Properties predicted by machine learning for materials that may not exist (not calculations):

| crystal | functional | remark | result |
|---|---|---|---|
| In0.25Al0.3125Ga0.4375N/AlN heterojunction, pseudomorphic on GaN(0001) | ML-HSE06 + SOC | this method failed a lab check | valence band lineup (In0.25Al0.3125Ga0.4375N measured from AlN) 0.57 eV |
| AlSb0.9375P0.0625/Al0.8125Ga0.1875As0.5Sb0.5 heterojunction, pseudomorphic on InP(001) | ML-HSE06 + SOC | this method failed a lab check | valence band lineup (AlP0.0625Sb0.9375 measured from Al0.8125Ga0.1875As0.5Sb0.5) 0.36 eV |
| In0.8125Ga0.1875As0.6875P0.3125/GaSb0.375As0.625 heterojunction, pseudomorphic on In0.25Al0.75As(001) | ML-HSE06 + SOC | this method failed a lab check | valence band lineup (In0.8125Ga0.1875As0.6875P0.3125 measured from GaAs0.625Sb0.375) -0.38 eV |
| In0.25Ga0.75As0.125P0.875/GaAs heterojunction, pseudomorphic on GaP(001) | ML-HSE06 + SOC | this method failed a lab check | valence band lineup (In0.25Ga0.75As0.125P0.875 measured from GaAs) -0.47 eV |